Estimates for ideal, clean interfaces

{"formula": "Fe(110) [Im3̄m] on top of MgBr₂(0001) [P3̄m1]", "xc": "ML-estimated r2SCAN+rVV10", "remark": "this method failed a lab check: work of separation", "work of separation [J/m²]": 0.22}
{"formula": "BaF₂(110) [Fm3̄m] on top of CdS(100) [F4̄3m]", "xc": "ML-estimated r2SCAN+rVV10", "work of separation [J/m²]": 0.62}
{"formula": "Mg₂Si(110) [Fm3̄m] on top of Sb₂S₃(100) [Pnma]", "xc": "ML-estimated r2SCAN+rVV10", "work of separation [J/m²]": 0.87}
{"formula": "CuAl(101̄) [C2/m] on top of AlPO₄(0001) [P3₁21]", "xc": "ML-estimated r2SCAN+rVV10", "remark": "this method failed a lab check: work of separation", "work of separation [J/m²]": 1.69}